Machine-learning estimates, not calculations

ML-r²SCAN+rVV10 predicts that a CoSi(100)/DyH2(111) junction has an interface separation energy of 2.47 J m⁻².